Neural-network predictions for possibly hypothetical materials (not simulated directly).

ML-r2SCAN+rVV10 with HSE06 band edges predicts that Pmna PdP2O6(210) on Fd-3m La2Zr2O7(110) has a valence offset (film less substrate) of -0.30 eV.

ML-r2SCAN+rVV10 with HSE06 band edges gives a film of CaO2(001) on HgF2(111) a valence offset (film less substrate) of 1.50 eV.

ML-r2SCAN+rVV10 with HSE06 band edges predicts that a film of SrCaGe(001) on MgB9N(0001) has a valence offset (film less substrate) of 0.94 eV.

ML-r2SCAN+rVV10 with HSE06 band edges gives a film of RuSe2(100) on Sm2O2S(0001) (remark: 4f levels left out) a valence offset (film less substrate) of 0.55 eV.

ML-r2SCAN+rVV10 with HSE06 band edges predicts that Pnma LaYO3(100) on F-43m AlAs(110) has a valence offset (film less substrate) of -2.52 eV.

ML-r2SCAN+rVV10 with HSE06 band edges gives F-43m GaN(111)A on Pnma TcP3(100) a valence offset (film less substrate) of -1.46 eV.

ML-r2SCAN+rVV10 with HSE06 band edges gives a film of AgI(110) on Mg2Sn(110) a valence offset (film less substrate) of -1.95 eV.

ML-r2SCAN+rVV10 with HSE06 band edges predicts that a film of CaHCl(001) on cubic CdS(100) has a valence offset (film less substrate) of -1.17 eV.

ML-r2SCAN+rVV10 with HSE06 band edges predicts that a film of rhombohedral MoS2(0001) on Gd2O3(110) (remark: 4f levels left out) has a valence offset (film less substrate) of 0.47 eV.

ML-r2SCAN+rVV10 with HSE06 band edges predicts that a film of ZnSiN2(010) on BiGaO3(010) has a valence offset (film less substrate) of 0.41 eV.

ML-r2SCAN+rVV10 with HSE06 band edges predicts that a film of NaHoS2(0001) on WSe2(0001) (remark: 4f levels left out) has a valence offset (film less substrate) of 0.68 eV.

ML-r2SCAN+rVV10 with HSE06 band edges gives P4/nmm LaCuOS(102) on Pm-3m SrZrO3(100), fit 2 a valence offset (film less substrate) of 2.10 eV.

ML-r2SCAN+rVV10 with HSE06 band edges predicts that a film of MgV2O6(001) on GaP(110) has a valence offset (film less substrate) of -2.50 eV.

ML-r2SCAN+rVV10 with HSE06 band edges gives a film of CaMg2As2(0001) on Ba2ZnO3(001) a valence offset (film less substrate) of 2.78 eV.

ML-r2SCAN+rVV10 with HSE06 band edges predicts that a film of CaZn2As2(10-11) on NiFe2O4(100) [spinel (110)] has a valence offset (film less substrate) of 1.59 eV.

ML-r2SCAN+rVV10 with HSE06 band edges predicts that Pbam PbZrO3(001) on C2/m ZnV2O6(001) has a valence offset (film less substrate) of 0.96 eV.

ML-r2SCAN+rVV10 with HSE06 band edges predicts that Fd-3m Y2Ti2O7(110) on P-4m2 HgCdTe2(100) [zincblende (110)], fit 4 has a valence offset (film less substrate) of -2.68 eV.

ML-r2SCAN+rVV10 with HSE06 band edges gives a film of Ho2O2Se(01-11) on Ag2BaSnS4(001) (remark: 4f levels left out) a valence offset (film less substrate) of -0.27 eV.

ML-r2SCAN+rVV10 with HSE06 band edges predicts that a film of WSe2(0001) on hexagonal MoTe2(0001) has a valence offset (film less substrate) of 0.02 eV.

ML-r2SCAN+rVV10 with HSE06 band edges gives a film of BaZrO3(100) on orthorhombic CsPbBr3(010) a valence offset (film less substrate) of -2.15 eV.

ML-r2SCAN+rVV10 with HSE06 band edges predicts that P4/nmm PrOBr(001) on P21/m Zn3Mo2O9(10-2) (remark: 4f levels left out) has a valence offset (film less substrate) of -0.32 eV.

ML-r2SCAN+rVV10 with HSE06 band edges gives a film of Ca4As2O(001) on BaMoO4(112) a valence offset (film less substrate) of 4.33 eV.

ML-r2SCAN+rVV10 with HSE06 band edges predicts that Pn-3m SiC2N4(111) on R-3c Al2O3(01-12) has a valence offset (film less substrate) of 1.02 eV.

ML-r2SCAN+rVV10 with HSE06 band edges predicts that a film of BaO2(110) on cubic HfO2(110) has a valence offset (film less substrate) of 0.34 eV.

ML-r2SCAN+rVV10 with HSE06 band edges gives a film of AlInAs2(100) [zincblende (110)] on HfSe3(001) a valence offset (film less substrate) of 0.41 eV.

ML-r2SCAN+rVV10 with HSE06 band edges predicts that a film of KI(100) on Ge2Sb2Te5(0001) has a valence offset (film less substrate) of -1.47 eV.

ML-r2SCAN+rVV10 with HSE06 band edges predicts that P42/nmc ZrO2(001) on Pnnm FeSe2(101) has a valence offset (film less substrate) of -3.23 eV.

ML-r2SCAN+rVV10 with HSE06 band edges gives a film of Ca3BiN(110) on ScAlCO(01-12) a valence offset (film less substrate) of 0.56 eV.

ML-r2SCAN+rVV10 with HSE06 band edges gives a film of BaAu2O4(110) on InN(11-20) a valence offset (film less substrate) of -0.58 eV.

ML-r2SCAN+rVV10 with HSE06 band edges gives Fm-3m PbS(111) on Pn-3m Ag2O(100) a valence offset (film less substrate) of 0.81 eV.

ML-r2SCAN+rVV10 with HSE06 band edges gives a film of monoclinic Ga2O3(100) on PbClF(001), lattice match 2 a valence offset (film less substrate) of 0.30 eV.

ML-r2SCAN+rVV10 with HSE06 band edges predicts that a film of Y2Ge2O7(100) on SrIn2P2(0001) has a valence offset (film less substrate) of -4.10 eV.